Machine-learned estimates follow: all values approximate what the named method would give, and none is a calculation or measurement. Some random noise has been added.

Going by ML-estimated HSE06, the defect-pair binding energy (all species neutral, positive for attraction) for the nearest-neighbour pair of P on the Ge sublattice and the Be-on-Si substitution in SiGe, ordered as zinc blende (the real alloy is random) should be 1.7 eV.
We report the ML-estimated HSE06 binding energy (neutral pair relative to its separate neutral parts, positive if bound) for a pair of adjacent defects in Si (Fd-3m) comprising one Y atom in place of a host Si atom and the Sc-on-Si substitution as about 2.56 eV.
Evaluating the capture energy (drop in energy on adding one neutral interstitial to the neutral cluster) for a vacancy decorated with four Ga on adjacent substitutional sites in Si after capturing an interstitial vanadium atom with ML-estimated HSE06 gives 1.9 eV.
Entry for a single Sr atom replacing Ge in the first coordination shell of a single S interstitial in SiGe: ML-estimated HSE06 defect-pair binding energy (all species neutral, positive for attraction) = 2.62 eV.
The value we adopt for the ML-estimated HSE06 pair binding energy of the Li_Si substitutional defect adjacent to one Mg atom in place of a host Si atom in SiGe (F-43m) (remark: all defects neutral) is 1.4 eV.
For the nearest-neighbour pair of Y on the Ge sublattice and Mn at an interstitial site in Ge (Fd-3m), the binding energy (energy released when two neutral defects form a neutral pair) at the ML-estimated HSE06 level of theory is 2.0 eV.
For a system consisting of the C-on-Si substitution and a single Al interstitial side by side in SiGe, ordered as zinc blende (the real alloy is random), the ML-estimated HSE06 pairing energy (isolated neutral defects minus neutral pair, positive if bound) is 1.2 eV.
Turning to a complex of one vacancy and three Sn on adjoining lattice sites in silicon with an interstitial Fe atom attached, the ML-estimated HSE06 trap binding energy (last interstitial only, all species neutral, positive if trapped) amounts to 2.15 eV.
Checked the ML-estimated HSE06 binding energy (energy released when two neutral defects form a neutral pair) for a complex of Sn occupying one Ge site and an extra W atom between lattice sites at nearest-neighbour separation in germanium and got about 0.1 eV.
Property: neutral binding energy (referenced to the two isolated neutral defects, positive if pairing is favoured); system: the nearest-neighbour pair of one Cd atom in place of a host Si atom and substitutional Mg on the Si site in SiGe (F-43m); ML-estimated HSE06 value: 0.37 eV.
With the ML-estimated HSE06 functional, the pair stabilization energy (energy saved by combining two neutral defects into a neutral complex) for the nearest-neighbour configuration of Fe occupying one Si site and interstitial Zr in silicon works out to about 2.3 eV.
[ML-estimated HSE06] The binding energy (separated minus paired, all defects neutral) for Te substituting for Si next to a single Au interstitial in silicon is about 0.8 eV.
Result for the W interstitial attached to the vacancy-centred Sn2V cluster in germanium, ML-estimated HSE06 level, neutral-interstitial binding energy: 2.17 eV.
With exchange and correlation described by ML-estimated HSE06, the pair binding energy (energy of the isolated neutral defects minus that of the neutral pair) for the Fe_Si substitutional defect adjacent to the Li_i defect in Si is 1.6 eV.
The short answer is that the ML-estimated HSE06 binding energy (neutral pair relative to its separate neutral parts, positive if bound) for a pair of adjacent defects in SiGe, ordered as zinc blende (the real alloy is random) comprising the O-on-Si substitution and a single O atom replacing Si is 1.4 eV.
For reference, the ML-estimated HSE06 binding energy (separated minus paired, all defects neutral) for an interstitial N atom paired with substitutional Ru on the Ge site at nearest-neighbour distance in Ge (Fd-3m) is 1.2 eV.
